According to ML-r²SCAN+U and HSE06, Ca4Mg8VCr3O16 (space group R-3m, No. 166) has a static k value of 11.
According to ML-r²SCANh, Cs11VSb2O13 (space group R-3, No. 148) has a static k value of 11.
According to ML-r²SCAN and r²SCAN+rVV10, ZnIn2Te2O2 (space group P1, No. 1) has a static k value of 13.
At the ML-r²SCAN and HSE06 level, BaDyNiO2(BO3) (space group P4bm, No. 100) shows a static k value of 15.
According to ML-DFT-r2SCAN, Na3Mg6Fe(PO4)6 (space group R-3c, No. 167) has a static k value of 9.
According to ML-DFT-r2SCAN, Ba24RhMo7O48 (space group P-1, No. 2) has a static k value of 31.
According to ML-r²SCAN+U and HSE06, NiSiF6 (space group R-3, No. 148) has a static k value of 4.5.
According to ML-PBEsol+U, Ba5Nb2O12 (space group C2, No. 5) has a static k value of 22.